Approximate values: calculated results with some random noise added.

Checked the approximate r2SCAN meta-GGA migration barrier height along [1 0 1] for Ta_{i} diffusion in hafnia (P21/c, no. 14, monoclinic, q = +5) and got about 2.01 eV.
If approximate r2SCAN meta-GGA is used for the Sc-on-Al or Sc-on-Ga substitutional defect at the interface of AlAs on (001) GaAs (1.56×10¹⁴ cm⁻²), the resulting E(solute at interface) − E(solute in bulk GaAs) is -0.10 eV.
This section concerns a Σ13(510) grain boundary in Cu (second structure) with substitutional C at the tight site, whose segregation energy normalized by the number of defects in approximate r²SCAN (Ansatz, relaxing) is about -0.9 eV.
The short answer is that the approximate r2SCAN meta-GGA diffusion activation energy for vacancy-assisted diffusion of substitutional Nb on Ta sites in tantalum (Im-3m, no. 229, bcc) is about 3.97 eV.
Property: diffusion activation energy; system: vanadium migration by the vacancy mechanism in Ru (P63/mmc, hcp, on Ru's site, paired with a vacancy of Ru); approximate r2SCAN meta-GGA value: about 4.73 eV.
Note on Ag(111) on IrO2(100) (rutile structure): ideal work of separation (W_sep) with approximate r²SCAN+rVV10 is about 2.14 J/m².
The segregation energy normalized by the number of defects for a Σ11(332) grain boundary in Ir with Cl for its roomy atom and Cl for its tight atom, according to approximate r²SCAN (Ansatz, on a learned potential's structure, mesh ang: 24), is about -2.77 eV.
System: the AlInAs2(100) (P-4m2) [zincblende (110)]/RbLuSe2(10-14) (R-3m) heterointerface; functional: approximate r²SCAN+rVV10 with HSE06 band edges; conduction band offset of the film with respect to the substrate: -0.57 eV.
Approximate r²SCAN+rVV10 with HSE06 band edges valence band offset of the bottom layer with respect to the top layer for a SnS2/In2Se3-tet van der Waals heterostructure (remark: this method failed a lab check: barrier for holes): 1.61 eV.
Modelling ZrSi2 deposited on GaN(0001) (remark: this method failed its lab check) with approximate r²SCAN with HSE06 band edges, one finds that the hole Schottky barrier is about 2.32 eV.
